A fitted model's guesses for possibly hypothetical materials (not calculations).

We ran ML-r2SCAN+rVV10 on the WSi$_2$(110)/ML GeS contact and found that its work per unit area to rigidly separate the interface is 1.59 J/m².
We ran ML-r2SCAN, quasi-harmonic to first order on Ba3Zr2O7 (space group I4/mmm) and found that its mean linear thermal expansion coefficient at 300 K from r2SCAN is 8.8 ppm/°C.
When the (121) facet of ordered Hf$_{0.5}$Zr$_{0.5}$O$_2$ (space group No. 13) (from the bulk band edges) is calculated with ML-r²SCAN, the ionization potential (IP) is 7.63 eV.
When Ba2Rh3In6 (space group P-62m) is calculated with ML-r²SCAN, the K$_0$ is 64 GPa.
We ran ML-r2SCAN+rVV10 with HSE06 band edges on Cmcm SrSn(010) on Fm-3m Ba2MgWO6(110) (remark: this method failed a lab check) and found that its φ$_{Bn}$ is 0.13 eV.
When SnAs2O7 (space group P63/m) is calculated with ML-G0W0 with spin-orbit coupling, the predicted E$_{gap}$ is 6.05 eV.
We ran ML-r2SCAN+rVV10 on Rb$_2$CsTlCl$_6$ (space group No. 225) and found that its m$_h$* is 2.52 m₀.
We ran ML-HSE06 on PtTi$_2$O$_6$ (space group No. 14) and found that its optical dielectric constant is 6.58.
We ran ML-r2SCAN, quasi-harmonic to first order on Ba$_5$La$_5$CuNi$_4$Zn$_{20}$ (space group No. 1) and found that its mean linear thermal expansion coefficient at 300 K from r2SCAN is 16.3 ppm/°C.
When a neutral vacant N site (Va$_\text{N}$) in ZrSi$_2$N$_4$ (space group No. 63) (N-rich) is calculated with ML-r²SCAN, the energy of formation is 3.09 eV.
We ran ML-r2SCAN+rVV10 on Nb$_3$Te(110) [Pm-3n] with a K$_2$O(111) [Fm-3m] overlayer (remark: this method failed a lab check) and found that its interface separation energy is 1.59 J/m².
We ran ML-r2SCAN+rVV10 on a neutral vacant S site (Va$_\text{S}$) in HgZnTeS (space group No. 160) (S-rich) and found that its energy of formation is 1.90 eV.